Machine-learning estimates, not calculations

ML-estimated HSE06 run on monoclinic HfO₂ (P2₁/c, no. 14), Al(Hf)–Nᵢ complex (remark: shallow levels aren't counted) finished: transition level above valence band (-2/-4) = 4 eV
surrogate HSE06 run on α-quartz SiO2 (P3221), N on O's site next to Y on Si's site (remark: shallow levels aren't counted) finished: transition level above valence band (+2/+1) = 1.33 eV